Surrogate-model predictions for real and hypothetical materials (not simulated directly).

When Hf5In2Pt in I4/mmm is calculated with ML-r2SCAN meta-GGA, the plasma frequency is 3.49 eV.

When CaY3Se4 in Pm-3m is calculated with ML-r2SCAN+rVV10, the plasma frequency is 5.52 eV.

When Sc9HfIn2 in P4/mmm is calculated with ML-r2SCAN meta-GGA, the plasma frequency is 1.88 eV.

We ran ML-r2SCAN meta-GGA on Ba2NiO4 in I4/mmm and found that its plasma frequency is 2.40 eV.

We ran ML-r2SCAN meta-GGA on Sc10V4Pt8W9 in P1 and found that its plasma frequency is 1.88 eV.

We ran ML-r2SCAN meta-GGA on Co8Ni23Ag in P4/mmm and found that its plasma frequency is 5.86 eV.

When Ta2ZnTe6 in Cm is calculated with ML-r2SCAN+rVV10, the plasma frequency is 1.03 eV.

We ran ML-r2SCAN meta-GGA on ScPd4Sn in C2/m and found that its plasma frequency is 4.84 eV.

We ran ML-r2SCAN meta-GGA on Nb4B3P in P6_3/mmc and found that its plasma frequency is 3.11 eV.

We ran ML-r2SCAN meta-GGA on Hf5FeZn4 in P4/mmm and found that its plasma frequency is 2.60 eV.

When Cu3BiS in Ama2 is calculated with ML-r2SCAN meta-GGA, the plasma frequency is 3.21 eV.

When Nb5Zn6Ga9Ir20 in Pbam is calculated with ML-r2SCAN meta-GGA, the plasma frequency is 2.83 eV.